RuCo2 [No. 164] | ML-r2SCAN | bulk modulus: 230 GPa
Nb3BC [No. 63] | ML-r2SCAN | absorptive part of the interband relative permittivity at 0.75 eV: 44.8
Cu8Ru3Sc [No. 160] | ML-r2SCAN | elastic tensor component C33: 297 GPa
Pd3Sr2Ge [No. 166] | ML-r2SCAN | absorptive part of the interband relative permittivity at 0.75 eV: 45.7